Estimates, from a fitted model

Columns: ML-estimated Debye temperature θ_D [K]; ML-estimated thermal conductivity κ [W/(m K)]; ML-estimated heat of formation [eV/atom]; ML-estimated highest zone-centre phonon frequency [cm⁻¹]; ML-estimated linear thermal expansion coefficient [10⁻⁶/K]
Pb0.3Sn0.7Se0.25Te0.75 190, 1.2, -0.35, 59.4, 20.7
Cu4LaP12 460, 3.4, -0.38, 469, 9.4
Se0.8K1.2 200, 1.1, -1.2, 187, 30.8
K2P 240, 1.3, -0.48, 297, 34.6
IrZn 330, 90, -0.23, 207, 10.1
AuNiZr 300, 17, -0.57, 223, 10.3
DyYb 130, 9, -0.03, 114, 19.6
In0.85Al0.15Te 160, 0.69, -0.41, 257, 20.5
Nd0.08La0.92C2 290, 17, -0.28, 1725, 11.3
EuP3Zn3 330, 3.1, -0.73, 324, 10.9
Au2CoTe2 160, 8, -0.09, 219, 15.2
Pd0.44Pt2.56 240, 60, 0.00, 205, 9.2
C2PdPr 370, 12, -0.39, 1292, 9.4
FePd2Se2 220, 2.5, -0.32, 258, 14.9
AlOZr2 430, 22, -1.7, 507, 9.0
Zr4Ni2O 270, 3.0, -1.2, 422, 9.8